Values estimated by a neural network for possibly hypothetical materials (not simulated directly):

With ML-r2SCAN+rVV10, we obtain for Al(110) [Fm-3m] on Ca4Al6O13(100) [I-43m] (remark: this method failed a lab check) a work of separation W_sep of 0.89 J m⁻². With ML-r2SCAN+U, we obtain for a neutral O vacancy in HoScO3 in Pnma (O-rich) an E_form of 7.18 eV. With ML-r2SCAN, we obtain for Pd3Pt2Bi2 in C2/m a B0 of 132 GPa. Calculations on the interface of CdTe0.3125S0.6875 with In0.25Al0.1875Ga0.5625Sb grown on CdS0.125Se0.875(001) with ML-HSE06 with spin–orbit coupling (remark: this method failed a lab check) yield a valence band lineup (CdS0.6875Te0.3125 measured from In0.25Al0.1875Ga0.5625Sb) of -1.26 eV.